Task: estimate the ML-r²SCAN result for Mg3Y on amorphous HfO2 (remark: a learned potential made the glass).
Answer: unrelaxed Wad 2.32 J m⁻²

Task: estimate the ML-RPBE result for the (10-11) Li3GdY4Mg2S11 surface (P-31m).
Answer: adsorption energy of CO calculated with the RPBE functional -0.35 eV

Q: What does ML-r2SCAN+rVV10 give for the Gd2Sn2O7(110) [Fd-3m]/ZrGeTe4(010) [Cmc21] interface (remark: this method failed a lab check)?
A: The work of interfacial separation is 0.29 J m⁻².

Q: What does ML-r²SCAN give for a Ga3Ir/a-SiO2 stack (remark: a learned potential made the glass; this method failed a lab check)?
A: The Φm,eff is 4.10 eV.

Task: estimate the ML-B3LYP result for Nb9In4S8 (P-62m).
Answer: formation energy -0.90 eV atom⁻¹

Task: estimate the ML-r²SCAN result for the (100) AgHfVO5 surface (C2/c).
Answer: ionization energy 6.43 eV

Q: What does ML-r2SCAN+rVV10 give for the (001) surface of Li4ZnAlAs3 (Cm) (from the bulk band edges)?
A: The ionization energy is 3.61 eV.

Task: estimate the ML-r2SCAN+rVV10 result for the (130) BaLaCuTe2S surface (Cmcm).
Answer: ionization energy 4.22 eV

Task: estimate the ML-r2SCAN+D3 result for melt-quenched amorphous Ba51Te14Se35 (at.%) (remark: a learned potential made the glass).
Answer: E_form -1.56 eV atom⁻¹

Task: estimate the ML-HSE06+SOC result for an Al0.5In0.5P/Al0.75Ga0.25As0.625P0.375 heterostructure, pseudomorphic on Si(110) (remark: this method failed a lab check).
Answer: barrier height for electrons going from In0.5Al0.5P to Al0.75Ga0.25As0.625P0.375 0.11 eV

Task: estimate the ML-r2SCAN+U and HSE06 result for Ho2V2In2Fe3O13 (P-1).
Answer: total (electronic + ionic) dielectric constant 22.6

Q: What does ML-r²SCAN give for Sm4AsS8 (P1)?
A: The modulus of rigidity is 29.2 GPa.

Q: What does ML-r2SCAN+rVV10 give for a single Ag ↔ Ce site swap in Li2CeAgBi2 (C2) (charge: 0)?
A: The formation energy of a close antisite pair is 2.27 eV.

Task: estimate the ML-r2SCAN+rVV10 with HSE06 band edges result for an oxygen atom occupying a bromine lattice site in CsBeBr3 (R3m) (remark: further charges may be stable).
Answer: acceptor ionization energy (−1/0) 1.97 eV

Q: What does ML-r²SCAN give for BaCu2O4 (Fmmm) (remark: without LO-TO splitting)?
A: The highest-frequency Γ mode without LO–TO splitting is 663 cm^-1.

Task: estimate the ML-r2SCAN with hybrid band edges result for amorphous Ti0.8Nd0.2O1.9 on InAlAs2 (remark: a learned potential made the glass; this method failed a lab check; 4f levels left out).
Answer: barrier height for electrons going from InAlAs2 to Ti0.8Nd0.2O1.9 0.63 eV

Task: estimate the ML-r²SCAN result for the (010) surface of SrSiSb (Cmcm).
Answer: surface formation energy 0.37 J m⁻²

Task: estimate the ML-r²SCAN result for Ga4C7 (P21/c) (at T = 300 K).
Answer: κ_lat without phonon-isotope scattering 11.1 W/(m K)

Task: estimate the ML-r2SCAN+rVV10 result for the HfSiS(001) [P4/nmm]/MnSe(100) [Fm-3m] interface (remark: this method failed a lab check).
Answer: work of interfacial separation 0.50 J m⁻²

Task: estimate the ML-r2SCAN, quasi-harmonic to first order result for NbYRh2 (P1).
Answer: αV/3 at 300 K (r2SCAN) 8.3 ppm/°C

Q: What does ML-r²SCAN give for an isolated Sr solute atom in cobalt metal (Im-3m)?
A: The solution energy relative to the elemental solute is 4.74 eV.

Task: estimate the ML-r2SCAN with HSE06 band edges result for the VGe2/β-Ga2O3(100) interface (remark: this method failed a lab check).
Answer: Schottky barrier Φn 0.61 eV

Q: What does ML-r²SCAN give for ScHfAgCu (F-43m)?
A: The estimated bandgap energy is 0.00 eV.

Q: What does ML-r2SCAN+rVV10 with HSE06 band edges give for a cadmium-on-sulfur antisite in ordered Hg0.25Cd0.75S (P-43m) (at the allowed chemical potentials that minimize its formation energy) (remark: further charges may be stable)?
A: The formation energy ΔEf with the Fermi level at the center of the bandgap is 1.87 eV.

Q: What does ML-HSE06+SOC give for a GaP0.5As0.5/In0.25Ga0.75As0.0625Sb0.9375 heterostructure, pseudomorphic on GaSb(001) (remark: this method failed a lab check)?
A: The barrier height for electrons going from GaAs0.5P0.5 to In0.25Ga0.75As0.0625Sb0.9375 is 0.39 eV.

Q: What does ML-HSE06 give for Te vacancy in BiCrBPTe6 (R-3) (remark: further charges may be stable)?
A: The (0/+1) thermodynamic transition level above the valence band edge is 0.36 eV.

Q: What does ML-r2SCAN+rVV10 with HSE06 band edges give for the Ca2SnO4(010) [Pbam]/In2S3(001) [I41/amd] heterojunction?
A: The barrier height for holes going from Ca2SnO4 to In2S3 is -1.20 eV.

Task: estimate the ML-HSE06 result for the (40-1) Ag2TiSe3 surface (C2/m) (from the bulk band edges).
Answer: ionization energy 5.77 eV

Q: What does ML-r²SCAN give for melt-quenched amorphous ZrO2–P2O5–In2O3–MgO (77 mol% ZrO2, 7.5 mol% P2O5, 7.5 mol% In2O3, 8 mol% MgO) (remark: a learned potential made the glass)?
A: The static dielectric constant ε0 is 18.4.

Task: estimate the ML-r²SCAN result for Hf12AlInSb4 (P-62m).
Answer: modulus of rigidity 64 GPa

Task: estimate the ML-r2SCAN+rVV10 result for the MnAs(10-10) [P63/mmc]/Cr(100) [Im-3m] interface (remark: this method failed a lab check).
Answer: work of interfacial separation 2.18 J m⁻²

Task: estimate the ML-r2SCAN+rVV10 result for SBr (C2/m).
Answer: incompressibility 12.8 GPa